Estimates, from a fitted model

# ML-estimated E_g [eV]; ML-estimated Debye temperature θ_D [K]; ML-estimated elastic modulus [GPa]; ML-estimated volume per atom [Å^3]
LaV2BiO8 | 2.62, 330, 94, 13.95
BaIn6As2Sb2O20 | 3.44, 370, 122, 13.59
Al4SnSe7 | 2.94, 230, 43.5, 26.0
Na4Sc0.08Cd0.92Si2Se7 | 2.59, 200, 31.8, 25.6
AsPbSe3 | 1.19, 170, 37.4, 26.2
Mg4ZrGe3N8 | 3.82, 610, 200, 12.21
NaGd4Zn6In3Se17 | 2.18, 210, 55, 25.2
SrY2S0.16Te3.84 | 1.59, 200, 55, 33.2
GaAuS2 (I-42d) | 2.03, 210, 59, 20.8
Al0.55Ga0.45N | 4.65, 760, 303, 10.87
GaSiSbS6 | 2.60, 240, 35.0, 24.4
Mg2EuCl7 | 3.40, 220, 33.5, 24.4
Al0.85Ga0.15As0.4Sb0.6 | 1.50, 320, 85, 26.2
Ca2PBrO4 | 6.46, 410, 85, 15.08
Cs3Ta2AsSe11 | 1.48, 140, 22.4, 31.2
DyAs2BO8 | 5.28, 440, 129, 12.33
BaErCuO3 | 3.22, 300, 103, 16.76
Li2Cu3Ge4O12 (P-1) | 3.17, 440, 114, 11.17
AuH3NBr3 (P-1) | 2.31, 130, 13.9, 19.13
FeYWO6 | 2.04, 440, 171, 11.98
Bi(ScO2)3 | 3.46, 480, 183, 12.75
TaAgS2O7 | 3.62, 310, 71, 13.73
Ag0.97Tl0.03BiSrS3 | 1.37, 220, 59, 24.2
Mg0.85Ca0.15As2 | 1.30, 280, 61, 23.1